To the reader: each result here is what a machine-learned model estimates the named functional would give, not a calculation or measurement. Some random noise has been added.

Surrogate HSE06 puts the binding energy (separated minus paired, all defects neutral) for the nearest-neighbour configuration of substitutional N on the O site and the Nb_i defect in Cu2O (Pn-3m) at 2.15 eV.
Question: For the nearest-neighbour pair of substitutional Mn on the In site and substitutional O on the P site in InP (F-43m), what is the neutral-pair binding energy (positive when the pair is more stable than its separate neutral parts) in surrogate HSE06? Answer: -0.02 eV.
If you need the binding energy (neutral pair relative to its separate neutral parts, positive if bound) for Ta occupying one La site directly beside the C_i defect in hexagonal La2O3, surrogate HSE06 gives 4.5 eV.
In the surrogate HSE06 description of one O atom in an interstitial position next to a single S atom replacing F in fluorite CaF2, the binding energy (neutral pair relative to its separate neutral parts, positive if bound) is 3.2 eV.
For the 1NN complex of H substituting for O with the Ni-on-Ge substitution in rutile GeO2 (remark: all defects neutral), the pair binding energy at the surrogate HSE06 level of theory is about 1.15 eV.
Method: surrogate HSE06; property: neutral-pair binding energy (positive when the pair is more stable than its separate neutral parts); structure: a single C atom replacing Zn next to the Nb_Zn substitutional defect in ZnSe (F-43m); value: 1.4 eV.
For Ca on the Zn sublattice adjacent to an extra Zn atom between lattice sites in ZnS, the complex binding energy (sum of the two neutral formation energies minus that of the neutral pair) at the surrogate HSE06 level of theory is 0.9 eV.
The surrogate HSE06 binding energy (cost of moving the two defects far apart, all species neutral) for As occupying one P site next to Sr occupying one Ga site in GaP is 0.27 eV.
Within the surrogate HSE06 approximation, the binding energy for Ag substituting for Ga with the Sb vacancy as its nearest neighbour in zinc-blende GaSb (remark: all defects neutral) takes the value about 1.07 eV.
Property: binding energy (neutral pair relative to its separate neutral parts, positive if bound); system: the V_O defect with the Cd_Cu substitutional defect as its nearest neighbour in cuprite Cu2O; surrogate HSE06 value: about 1.5 eV.
